Estimated by a model fitted to DFT

1. Re(0001) [P63/mmc]/CaCl2(110) [Pnnm] junction: ML-r2SCAN+rVV10 (remark: this method failed a lab check: work of separation) work of separation per unit area 0.45 J m-2
2. IrSi(011) [Pnma]/K2PtCl4(201) [P4/mmm] junction: ML-r2SCAN+rVV10 (remark: this method failed a lab check: work of separation) work of separation per unit area 0.5 J m-2
3. W2C(101) [Pbcn]/Hf2S(0001) [P63/mmc] junction: ML-r2SCAN+rVV10 work of separation per unit area 5.36 J m-2
4. P63/mcm Ta5N6(0001) on P63mc CdSe(0001)A: ML-r2SCAN+rVV10 (remark: this method failed a lab check: work of separation) work of separation per unit area 2.09 J m-2
5. Fm-3m YP(100) on I-42d CuAlSe2(110): ML-r2SCAN+rVV10 (remark: this method failed a lab check: work of separation) work of separation per unit area 0.94 J m-2
6. Ta(110) on MgSiN2(100): ML-r2SCAN+rVV10 (remark: this method failed its lab check) interface separation energy 2.73 J m-2
7. ScSi(010) [Cmcm]/TiP2S6(100) [Fdd2] junction: ML-r2SCAN+rVV10 (remark: this method failed a lab check: work of separation) work of separation per unit area 1.35 J m-2
8. Nb(111) [Im-3m]/LaPt2(100) [Fd-3m] junction: ML-r2SCAN+rVV10 work of separation per unit area 3.58 J m-2